Estimates from a network trained on simulations for possibly hypothetical materials

We ran ML-r²SCAN+rVV10 with HSE06 band edges on Fm-3m Na2S(111) on R-3m GeSb2Te4(0001) and found that its barrier height for holes going from Na2S to GeSb2Te4 is -0.61 eV.